{"formula": "tetragonal NaLiTe", "sg": "P4/nmm", "xc": "ML-HSE06+D3", "predicted band gap [eV]": 3.20}
{"formula": "monoclinic Rb3LiOsO4", "sg": "C2/c", "xc": "ML-HSE06 hybrid DFT", "predicted band gap [eV]": 2.30}
{"formula": "CaZnAs2O7", "sg": "P21/c", "xc": "ML-DD-RSH-CAM with spin-orbit coupling", "predicted band gap [eV]": 7.28}
{"formula": "monoclinic Cu3Ag12I10Cl5", "sg": "C2", "xc": "ML-HSE06 hybrid DFT", "predicted band gap [eV]": 2.14}
{"formula": "Cs3Ag6AsSe3", "sg": "P2/m", "xc": "ML-HSE06 hybrid DFT", "predicted band gap [eV]": 1.37}
{"formula": "Mn3VI8", "sg": "P3c1", "xc": "ML-HSE06 hybrid DFT", "predicted band gap [eV]": 3.17}
{"formula": "triclinic GaSi4C4N", "sg": "P-1", "xc": "ML-HSE06 hybrid DFT", "predicted band gap [eV]": 2.95}
{"formula": "orthorhombic SrAg2O3", "sg": "Pmmn", "xc": "ML-HSE06 hybrid DFT", "predicted band gap [eV]": 0.00}
{"formula": "tetragonal Rb2Ba(O2)2", "sg": "I4/mmm", "xc": "ML-HSE06 hybrid DFT", "predicted band gap [eV]": 3.09}
{"formula": "tetragonal BaGaInSe4", "sg": "P4/nbm", "xc": "ML-DD-RSH-CAM with spin-orbit coupling", "predicted band gap [eV]": 3.00}
{"formula": "Cs3ReC3", "sg": "P21/c", "xc": "an ML model of an optimally tuned hybrid with spin-orbit coupling", "predicted band gap [eV]": 2.53}
{"formula": "orthorhombic In5Ga5Ag2S16", "sg": "Imm2", "xc": "ML-HSE06 hybrid DFT", "predicted band gap [eV]": 1.75}
{"formula": "monoclinic NaYTe4", "sg": "C2/m", "xc": "ML-HSE06 hybrid DFT", "predicted band gap [eV]": 0.64}
{"formula": "trigonal MgS2O6F2", "sg": "P-3", "xc": "ML-HSE06 hybrid DFT", "predicted band gap [eV]": 8.33}
{"formula": "monoclinic Rb2Se2O7", "sg": "P2_1", "xc": "ML-HSE06 hybrid DFT", "predicted band gap [eV]": 5.37}
{"formula": "orthorhombic Cs2TiTeO6", "sg": "Pna2_1", "xc": "ML-DD-r²SCANH with spin-orbit coupling", "predicted band gap [eV]": 5.82}
{"formula": "Bi3MoO6", "sg": "Ia-3", "xc": "ML-HSE06 hybrid DFT", "predicted band gap [eV]": 1.38}
{"formula": "cubic SrZrF6", "sg": "Fm-3m", "xc": "ML-HSE06 hybrid DFT", "predicted band gap [eV]": 9.27}
{"formula": "orthorhombic RhSbO4", "sg": "Pnc2", "xc": "ML-HSE06 hybrid DFT", "predicted band gap [eV]": 2.21}
{"formula": "orthorhombic CaPdO3", "sg": "Cmcm", "xc": "ML-HSE06 hybrid DFT", "predicted band gap [eV]": 2.41}
{"formula": "Sr3Mg9Ga13Au6", "sg": "Imm2", "xc": "ML-HSE06 hybrid DFT", "predicted band gap [eV]": 0.00}
{"formula": "LiSrBiMoO6", "sg": "Pna21", "xc": "ML-DD-r²SCANH with spin-orbit coupling", "predicted band gap [eV]": 5.12}
{"formula": "tetragonal Cu2HgGeTe4", "sg": "I-4", "xc": "ML-HSE06 hybrid DFT", "predicted band gap [eV]": 0.36}
{"formula": "CaGaAlS4", "sg": "Cmcm", "xc": "ML-HSE06 hybrid DFT", "predicted band gap [eV]": 2.70}
{"formula": "tetragonal MgMnZnCdS4", "sg": "I-4", "xc": "ML-HSE06 hybrid DFT", "predicted band gap [eV]": 3.20}
{"formula": "monoclinic Ag5CsI6", "sg": "C2/m", "xc": "ML-HSE06 hybrid DFT", "predicted band gap [eV]": 2.67}
{"formula": "Ba3InRhO6", "sg": "R-3c", "xc": "ML-HSE06 hybrid DFT", "predicted band gap [eV]": 3.25}
{"formula": "YZnInTe3", "sg": "Pnma", "xc": "ML-HSE06 hybrid DFT", "predicted band gap [eV]": 1.33}
{"formula": "trigonal SrHfBiF9", "sg": "P3m1", "xc": "ML-HSE06 hybrid DFT", "predicted band gap [eV]": 7.03}
{"formula": "NaZnN", "sg": "P4/nmm", "xc": "ML-HSE06 hybrid DFT", "predicted band gap [eV]": 1.21}
{"formula": "tetragonal CuMgF4", "sg": "I4/mcm", "xc": "ML-HSE06 hybrid DFT", "predicted band gap [eV]": 5.45}
{"formula": "orthorhombic Mn2ScPS2", "sg": "Pnma", "xc": "ML-HSE06 hybrid DFT", "predicted band gap [eV]": 1.30}